Formula & Space group & Functional & Below-bandgap Fresnel reflectance \\
\hline
Al(BH4)3 & Fm-3c & ML-HSE06 & 0.0542 \\
B3CrSn2O9 & C2/m & ML-HSE06 & 0.106 \\